Properties predicted by machine learning for known or invented materials (not first-principles results):

Q: What does ML-r2SCAN+rVV10 give for Pt(111)/Ta2Si(112) (remark: this method failed a lab check)?
A: The separation work is 5.19 J/m2.

Q: What does ML-r2SCAN+rVV10 give for Ir(111)/MoB2(10−14) (remark: this method failed a lab check)?
A: The separation work is 4.17 J/m2.

Q: What does ML-r2SCAN+rVV10 give for Al(001)/NiSi(210) (remark: this method failed a lab check)?
A: The separation work is 2.49 J/m2.

Task: estimate the ML-r2SCAN+rVV10 result for Rh(111)/IrSi(010) (remark: this method failed a lab check).
Answer: separation work 4.54 J/m2

Task: estimate the ML-r2SCAN+rVV10 result for K(110)/corundum-type In2O3(11−20) (remark: this method failed a lab check).
Answer: separation work 1.26 J/m2

Task: estimate the ML-r2SCAN+rVV10 result for Ba(110) on TiO2(001) (brookite structure) (remark: this method failed a lab check).
Answer: separation work 1.87 J/m2

Task: estimate the ML-r2SCAN+rVV10 result for Sn(100) on Sr-ended SrHfO3(010) (orthorhombic perovskite structure) (remark: this method failed a lab check).
Answer: separation work 0.67 J/m2

Task: estimate the ML-r2SCAN+rVV10 result for Mg(0001)/PbO(001) (remark: this method failed a lab check).
Answer: separation work 0.29 J/m2

Task: estimate the ML-r2SCAN+rVV10 result for NiAl(110) on ScB2(10−11) (aluminium diboride structure) (remark: this method failed a lab check).
Answer: separation work 2.87 J/m2

Q: What does ML-r2SCAN+rVV10 give for Mo(110) on V2C(110) (ζ-Fe2N structure) (remark: this method failed a lab check)?
A: The separation work is 4.71 J/m2.

Q: What does ML-r2SCAN+rVV10 give for Pt3Sn(111)/La2SiO5(100) (remark: this method failed a lab check)?
A: The separation work is 1.08 J/m2.

Q: What does ML-r2SCAN+rVV10 give for Rh(111)/NbC(001) (remark: this method failed a lab check)?
A: The separation work is 3.66 J/m2.